A fitted model's guesses for materials that may not exist (not simulated directly)

We ran ML-r2SCAN, from the Fermi surface on K$_4$Li$_3$Hf$_2$Re$_2$O$_{13}$ (No. 111) and found that its directionally averaged Drude plasma energy is 1.61 eV.
When Pd(111) on Al2O3(01−12) (corundum structure) is calculated with ML-r2SCAN+rVV10 with HSE06 band edges, the n-type Schottky barrier is 4.69 eV.
When P4/nmm SnO(001) on Pm-3m TlCl(110), fit 3 is calculated with ML-r2SCAN+rVV10 with HSE06 band edges, the valence band offset ΔE$_v$ (positive if lower in TlCl) is 1.56 eV.
When WC-type MoP(10$\bar{1}$1) on a β-ZrMo$_2$O$_8$(001) substrate is calculated with ML-r2SCAN+rVV10 (remark: this method failed a lab check), the work of separation is 1.49 J/m².